Machine-learning estimates, not calculations

| Compound | Symmetry | System | Theory | Remark | Result |
|---|---|---|---|---|---|
| polar orthorhombic HfO2 | - | H interstitial with Br substituting for O as its nearest neighbour | ML-HSE06 | shallow levels aren't counted | +4/+2 level below the conduction band minimum 5.5 eV |
| bixbyite In2O3 | Ia-3 | Al on In's site next to Ca on In's site | ML-predicted HSE06 | - | energy gain upon Al_In(+1) + Ca_In(+1) → Al_In–Ca_In(+2) 0.31 eV |
| 4H-SiC | P63mc | Cu on C's site next to vanadium (V, which isn't a vacancy) on Si's site | ML-predicted HSE | shallow levels aren't counted | transition level ε(-1/0) measured from the VBM 1.48 eV |
| β-Ga2O3 | - | nearest-neighbour pair of the In-on-Ga substitution and Zn occupying one Ga site | estimated HSE06 | shallow levels aren't counted | transition level above valence band (0/-1) 0.98 eV |
| rutile TiO2 | - | As on Ti's site next to Ga on Ti's site | ML-estimated HSE06 | - | pair binding energy at total charge 0 0.13 eV |
| baddeleyite (ZrO2) | - | substitutional lithium on the zirconium sublattice paired with tantalum in place of one zirconium atom | ML-predicted HSE06 | - | defect-pair binding energy for Li_Zr(-3) + Ta_Zr(+1) → Li_Zr–Ta_Zr(-2) 0.77 eV |
| Ge | - | Lu_i in the +1 charge state, diamond-cubic | ML-predicted HSE06 | - | activation energy for migration 1.67 eV |
| cubic Sc2O3 | Ia-3 | single I atom replacing O and Mo occupying one Sc site on neighbouring sites | ML-predicted HSE06 | - | binding energy (positive if they attract) (I_O(+1) + Mo_Sc(+2) → I_O–Mo_Sc(+3)) -0.16 eV |